Estimated by a model fitted to DFT

1. wurtzite beryllium oxide [P6₃mc], Mo_Be–B_Be pair: ML-hybrid DFT (HSE06) binding energy of the complex (energy released on pairing) for neutral defects 1.77 eV
2. diamond-cubic germanium [Fd-3m], Oᵢ–Zn_Ge pair: ML-predicted hybrid DFT (HSE06) binding energy of the complex (energy released on pairing) for neutral defects 0.21 eV
3. rutile titanium dioxide, Mnᵢ–Fe_Ti pair: surrogate hybrid DFT (HSE06) binding energy of the complex (energy released on pairing) for Fe_Ti (q = -1) + Mnᵢ (q = +2) ⇌ (Fe_Ti–Mnᵢ) (q = +1) 0.56 eV
4. wurtzite GaN [P63mc], interstitial Cl next to interstitial K: ML-hybrid DFT (HSE06) binding energy of the complex (energy released on pairing) for Clᵢ (q = 0) + Kᵢ (q = +1) ⇌ (Clᵢ–Kᵢ) (q = +1) 0.35 eV
5. monoclinic hafnium oxide, Niᵢ–V_Hf pair: ML-estimated hybrid DFT (HSE06) binding energy of the complex (energy released on pairing) for Fermi level in the middle of the gap 3.99 eV
6. diamond cubic silicon, Feᵢ–Clᵢ pair: ML-estimated hybrid DFT (HSE06) binding energy of the complex (energy released on pairing) for Fermi level at the valence band maximum 0.01 eV
7. wurtzite AlN [P63mc], Na on Al's site next to interstitial H: estimated hybrid DFT (HSE06) binding energy of the complex (energy released on pairing) for neutral defects 4.8 eV
8. α-quartz germanium dioxide, Niᵢ–Sb_Ge pair: ML-hybrid DFT (HSE06) binding energy of the complex (energy released on pairing) for Fermi level at the conduction band minimum 0.75 eV
9. monoclinic ZrO2 [P21/c], Ta on Zr's site next to interstitial Fe: surrogate hybrid DFT (HSE06) binding energy of the complex (energy released on pairing) for Ta_Zr (q = +1) + Feᵢ (q = +2) ⇌ (Ta_Zr–Feᵢ) (q = +3) -0.23 eV
10. c-boron nitride, Liᵢ–Fe_B pair: estimated hybrid DFT (HSE06) binding energy of the complex (energy released on pairing) for Fe_B (q = -1) + Liᵢ (q = 0) ⇌ (Fe_B–Liᵢ) (q = -1) 1.98 eV
11. zircon-type ZrSiO₄, Zr_O–Ga_Si pair: ML-estimated hybrid DFT (HSE06) binding energy of the complex (energy released on pairing) for Fermi level in the middle of the gap 2.31 eV
12. alpha-alumina, Oᵢ–O_Al pair: estimated hybrid DFT (HSE06) binding energy of the complex (energy released on pairing) for O_Al (q = -1) + Oᵢ (q = 0) ⇌ (O_Al–Oᵢ) (q = -1) 3.12 eV